Estimates, from a fitted model

ML-estimated Vickers hardness [GPa]
Rh0.98Ni0.02Ge: 5.2
Ba2Ce3Mg8Si8: 4.50
Ba9Hf3Sn2S19: 2.80
Mn3SiRh2: 6.9
Sb5Pd: 2.42
Te1.01Pb0.02Ga0.4Bi2.52S0.32Se1.73: 0.95
H3Bi: 1.06
Ru5Pb2: 3.78
SnAs3: 2.04
RuAu: 1.91
Pd8Cu5: 2.05
AuAs2: 4.77
Pr2Co0.1Mg0.9Ge2: 4.19
RbPS2: 0.72
Fe0.98Co0.02Si2: 12.3
Mg0.4Zn0.6CO3: 4.93